Rough figures, taken from calculations and perturbed at random.

With the approximate hybrid DFT (HSE06) functional, the binding energy (positive if they attract) (between neutral defects) for Hf on the Al site adjacent to Be on the Al site in AlN works out to about 4.8 eV.
System: Mo0.25W0.75S2 on WSe2; functional: approximate r²SCAN+rVV10 with HSE06 band edges; electron barrier from the lower sheet into the upper: -0.46 eV.
For the segregation energy (from the interior of GaAs) for Al<sub>0.25</sub>Ga<sub>0.75</sub>As on (001) GaAs with N substitution for As at the interface (impurity sheet density 0.78×10¹⁴ cm⁻²), the approximate DFT (r2SCAN) value is about -0.38 eV.
When Ru migration by the vacancy mechanism in TaN (P-6m2, WC-type, on Ta's site, paired with a vacancy of Ta) (remark: 2 of the search's elastic bands or relaxations gave no result, which could hide a lower path) is treated with approximate DFT (r2SCAN), the upper bound on the migration barrier (in all three dimensions) is 4.80 eV.
In the case of Se_Si in the film at the a-Ti<sub>0.50</sub>Si<sub>0.50</sub>/Si interface (wide sample 4, site 1, coordination: 2 Ti, 4 Si), the segregation energy from the bulk from approximate r²SCAN (Ansatz, on VASP's structure) is -2.37 eV.
For a P substitutional adjacent to an As substitutional in cubic diamond (C) (remark: As_C–P_C(0) has rearranged away from the named sites; the host may rearrange around As_C–P_C(0)), approximate hybrid DFT (HSE06) gives the transition level above valence band (+2/0) as about 2.74 eV.
In approximate DFT (r2SCAN), the lowest energy found relative to the nearest pair (charge -2, 5.36 Å apart) associated with Ca on the La site adjacent to Ca on the La site in rhombohedral LaAlO<sub>3</sub> is -0.1 eV.
